Surrogate-model predictions

ML-predicted HSE06 predicts that a nearest-neighbor Re_B–Co_i pair in c-boron nitride has a binding energy (Re_B (q = -1) + Co_i (q = 0) ⇌ (Re_B–Co_i) (q = -1), positive = bound) of 2.27 eV.
estimated HSE06 predicts that a nearest-neighbor Al_Zn–S_O pair in wurtzite zinc monoxide has a binding energy (Fermi energy at the conduction band edge, positive = bound) of -0.33 eV.
surrogate HSE06 gives a nearest-neighbor La_Zr–O_i pair in monoclinic zirconium(IV) oxide a binding energy (Fermi level at the host's own trapped hole's level, positive = bound) of 0.66 eV.
surrogate HSE06 predicts that Mg on Mo's site next to interstitial Na in 2H-MoS2 in P63/mmc has a binding energy (Mg_Mo (q = -3) + Na_i (q = +1) ⇌ (Mg_Mo–Na_i) (q = -2), positive = bound) of 1.34 eV.
ML-predicted HSE06 gives Mg on Cd's site next to interstitial O in zinc-blende CdTe in F-43m a binding energy (Fermi energy at the conduction band edge, positive = bound) of 0.3 eV.
estimated HSE06 gives a nearest-neighbor C_O–Li_i pair in α-quartz silicon(IV) oxide in P3221, No. 154 a binding energy (C_O (q = +1) + Li_i (q = +1) ⇌ (C_O–Li_i) (q = +2), positive = bound) of -0.46 eV.
surrogate HSE06 predicts that a nearest-neighbor Al_Ga–Na_Ga pair in beta-gallium sesquioxide has a binding energy (Al_Ga (q = 0) + Na_Ga (q = 0) ⇌ (Al_Ga–Na_Ga) (q = 0), positive = bound) of 0.1 eV.
surrogate HSE06 predicts that a nearest-neighbor Be_Si–N_i pair in β-carborundum has a binding energy (neutral pair from neutral constituents, positive = bound) of 3.35 eV.
ML-estimated HSE06 gives a nearest-neighbor C_As–P_B pair in cubic boron monoarsenide a binding energy (Fermi energy at the valence band edge, positive = bound) of 1.65 eV.
ML-predicted HSE06 predicts that As on N's site next to Re on Al's site in wurtzite AlN in P63mc has a binding energy (As_N (q = 0) + Re_Al (q = 0) ⇌ (As_N–Re_Al) (q = 0), positive = bound) of 0.84 eV.
surrogate HSE06 gives a nearest-neighbor Be_Ga–Y_Ga pair in monoclinic indium gallium zinc oxide in P2/m, No. 10 (an ordered alloy) a binding energy (Be_Ga (q = +1) + Y_Ga (q = 0) ⇌ (Be_Ga–Y_Ga) (q = +1), positive = bound) of 0.64 eV.
ML-HSE06 gives Li on Hf's site next to Si on O's site in monoclinic HfO2 in P21/c a binding energy (Li_Hf (q = -3) + Si_O (q = -1) ⇌ (Li_Hf–Si_O) (q = -4), positive = bound) of 0.19 eV.
ML-predicted HSE06 predicts that Si on Al's site next to interstitial Na in alpha-Al2O3 in R-3c has a binding energy (Si_Al (q = -3) + Na_i (q = -1) ⇌ (Si_Al–Na_i) (q = -4), positive = bound) of 1.61 eV.
estimated HSE06 predicts that Ni replacing Ga neighboring interstitial vanadium in 3C-gallium monophosphide has a binding energy (Ni_Ga (q = -1) + vanadium_i (q = +1) ⇌ (Ni_Ga–vanadium_i) (q = 0), positive = bound) of 0.78 eV.
ML-predicted HSE06 predicts that Fe on Ga's site next to interstitial Cl in zinc-blende GaAs in F-43m has a binding energy (neutral pair from neutral constituents, positive = bound) of 1.07 eV.
ML-predicted HSE06 predicts that Hf on Si's site next to P on Si's site in β-Si3N4 in P63/m has a binding energy (Hf_Si (q = 0) + P_Si (q = +1) ⇌ (Hf_Si–P_Si) (q = +1), positive = bound) of 0.27 eV.
ML-predicted HSE06 predicts that a nearest-neighbor Ba_In–Sc_In pair in zinc-blende indium monophosphide in F-43m, No. 216 has a binding energy (Ba_In (q = +1) + Sc_In (q = 0) ⇌ (Ba_In–Sc_In) (q = +1), positive = bound) of 0.16 eV.
estimated HSE06 gives a nearest-neighbor S_O–H_i pair in wurtzite beryllium monoxide in P63mc, No. 186 a binding energy (S_O (q = 0) + H_i (q = -1) ⇌ (S_O–H_i) (q = -1), positive = bound) of 0.43 eV.
estimated HSE06 gives a nearest-neighbor B_Si–W_Si pair in diamond cubic elemental silicon in Fd-3m, No. 227 a binding energy (neutral pair from neutral constituents, positive = bound) of 1.43 eV.
ML-predicted HSE06 predicts that a nearest-neighbor Si_Al–Cu_i pair in rhombohedral lanthanum aluminium oxide has a binding energy (Si_Al (q = +1) + Cu_i (q = -1) ⇌ (Si_Al–Cu_i) (q = 0), positive = bound) of 0.54 eV.
ML-predicted HSE06 gives a nearest-neighbor Cl_O–Ga_In pair in bixbyite diindium trioxide in Ia-3, No. 206 a binding energy (Cl_O (q = +1) + Ga_In (q = 0) ⇌ (Cl_O–Ga_In) (q = +1), positive = bound) of 0.41 eV.
ML-estimated HSE06 gives interstitial Cl next to interstitial K in wurtzite GaN in P63mc a binding energy (Fermi energy at mid-gap, positive = bound) of -0.11 eV.
ML-predicted HSE06 gives a nearest-neighbor I_O–H_i pair in rock-salt magnesium monoxide a binding energy (Fermi energy at the valence band edge, positive = bound) of -0.66 eV.